Surrogate-model predictions

When monoclinic Lu2Si2O7(010) with a tetragonal CuAu(001) overlayer is calculated with ML-estimated r2SCAN+rVV10 (remark: this method failed a lab check: work of separation), the work of separation per unit area is 1.43 J/m².
When I4/m Ta4N5(100) on P4/nmm ZrSiSe(001) is calculated with ML-estimated r2SCAN+rVV10, the work of separation per unit area is 1.22 J/m².
We ran ML-estimated r2SCAN+rVV10 on cubic Cu(100) with a tetragonal TaO2(100) overlayer and found that its work of separation per unit area is 0.83 J/m².
When hexagonal Be(10-10) with an orthorhombic W2C(010) overlayer is calculated with ML-estimated r2SCAN+rVV10, the work of separation per unit area is 4.19 J/m².